A fitted model's guesses for possibly hypothetical materials (not simulated directly).

Calculations on CeISe in Pnma with ML-r2SCAN + SOC yield a conduction-electron spin splitting of 0.0 meV. With ML-r2SCAN + SOC, we obtain for Bi2FHO2 in P4mm a conduction-electron spin splitting of 74.7 meV. Calculations on AlO3Sn in R-3 with ML-r2SCAN + SOC yield a conduction-electron spin splitting of 0.0 meV. With ML-r2SCAN + SOC, we obtain for B9Cd3La6O28Rb3 in P4_1 a conduction-electron spin splitting of 0.0 meV. Calculations on Ga4O7Sr in C2/c with ML-r2SCAN + SOC yield a conduction-electron spin splitting of 0.0 meV. With ML-r2SCAN + SOC, we obtain for F3O3TaZr in Pnma a conduction-electron spin splitting of 0.0 meV. With ML-r2SCAN + SOC, we obtain for AsAuS2 in R-3 a conduction-electron spin splitting of 0.0 meV. With ML-r2SCAN + SOC, we obtain for AlHO3Sr in P2_1/c a conduction-electron spin splitting of 0.0 meV. Calculations on BaC4Ca3O12 in R32 with ML-r2SCAN + SOC yield a conduction-electron spin splitting of 0.0 meV. Calculations on GaP2S7Tl2 in C2/c with ML-r2SCAN + SOC yield a conduction-electron spin splitting of 0.0 meV. With ML-r2SCAN + SOC, we obtain for MnSb6Se3Sn4Te11 in R-3m a conduction-electron spin splitting of 0.0 meV. Calculations on C18H22I2P2O7 in C2 with ML-r2SCAN + SOC yield a conduction-electron spin splitting of 0.8 meV. With ML-r2SCAN + SOC, we obtain for TlAlF4 in I4/mcm a conduction-electron spin splitting of 0.0 meV. With ML-r2SCAN + SOC, we obtain for C10H10F2Se2 in P-1 a conduction-electron spin splitting of 0.0 meV. Calculations on BiKO12P4 in P1 with ML-r2SCAN + SOC yield a conduction-electron spin splitting of 113.3 meV. Calculations on AcMg2N4Nb in Pmn2_1 with ML-r2SCAN + SOC yield a conduction-electron spin splitting of 0.0 meV.